Compound & Symmetry & System & Functional & Remark & Result \\
\hline
P-3m1 PdTe2(0001) on Fm-3m CaF2(111) & - & - & ML-r2SCAN+rVV10 & this method failed a lab check & work of separation 0.3 J/m² \\
Bi3ScS6 & R-3 & - & ML-r2SCANh & - & predicted energy gap 2.5 eV \\
Nb4N5 & I4/m & neutral vacancy on the Nb sublattice, Nb-rich regime & ML-DFT (r2SCAN) & - & E_form 2.9 eV \\
NaCa4F10 & C2/m & - & ML-DFT (r2SCAN) & - & m_h* 7 mₑ \\
RuTa in contact with a-Al2O3 & - & - & ML-DFT (r2SCAN) & a learned potential made the glass; this method failed a lab check & eWF 4.0 eV \\
Ba5Cu2 & C2/c & (20-1) slab & ML-DFT (LDA) & - & surface energy σ 0.4 J/m² \\
LaNi4Ir & Cmmm & - & ML-DFT (r2SCAN) & - & shear modulus G 72 GPa \\
V2MoO8 (010) (Cmm2)/SnNb2O6 (001) (C2/c) interface & - & - & ML-r2SCAN+rVV10 with HSE06 band edges & - & valence-band offset (V2MoO8 minus SnNb2O6) -1.1 eV \\
β-AlIn0.5Ga0.5O3/β-(In0.125Ga0.875)2O3 on a (010) β-In0.25Ga1.75O3 substrate & - & - & an ML model of a dielectric-dependent hybrid+SOC & this method failed a lab check & conduction-band offset (β-In0.25Ga1.75O3 minus β-AlIn0.5Ga0.5O3) -0.3 eV \\
Zr5Mn4Au & P4/mmm & neutral vacancy on the Mn sublattice, Mn-rich regime & ML-DFT (r2SCAN) & - & E_form 1.3 eV \\
La3Sc5O12 & P1 & - & ML-DFT (r2SCAN) & - & electronic contribution to the dielectric constant 4.3 \\
CaCu5Rh2O12 & P21/m & (100) slab & ML-DFT (r2SCAN) & - & surface energy σ 1.0 J/m² \\